Surrogate-model predictions

Formula; Method; Remark; Work of separation [J m⁻²]
interface between Na (110) and C (110) (diamond structure); estimated r2SCAN+rVV10; this method failed its lab check; 1.6